Surrogate-model predictions

With ML-estimated r²SCAN+rVV10, we obtain for Ag(111) on La-terminated X1 oxyorthosilicate-structured La₂SiO₅(010) (remark: this method failed a lab check: a work of adhesion's change between two substrates) a work of separation of 0.9 J/m².
Calculations on Rh(111) on ZnF2(100) (rutile structure) with ML-estimated r²SCAN+rVV10 (remark: this method has passed no lab check, and failed one on pairs that react) yield a work of separation of 0.6 J/m².
Calculations on a PdAs₂(100)/KNdS₂(10-14) stack with ML-estimated r²SCAN+rVV10 (remark: this method failed a lab check: work of separation) yield a work of separation of 0.6 J/m².
Calculations on a Pb(100)/NbP(103) stack with ML-estimated r²SCAN+rVV10 yield a work of separation of 1.2 J/m².